According to ML-r²SCAN, rhombohedral CaMg2Bi4Sn (R-3m, no. 166) has an ωp of 4.55 eV. At the ML model of a learned potential level, a-As25Ge20Se37Te18 shows a ρ of 4.53 g/cm³.